Estimated by a model fitted to DFT

| compound | theory | interfacial work of separation [J/m^2] |
|---|---|---|
| Au(111) covered by Sb(01-15) | estimated r²SCAN+rVV10 | 1.14 |
| orthorhombic perovskite BaTiO3(100) covered by CoAsS(010) | estimated r²SCAN+rVV10 | 0.71 |
| PdCu3(111) covered by TaB2(10-11) | estimated r²SCAN+rVV10 | 3.09 |
| Fe3Al2Si4(001) covered by Pb(100) | estimated r²SCAN+rVV10 | 1.82 |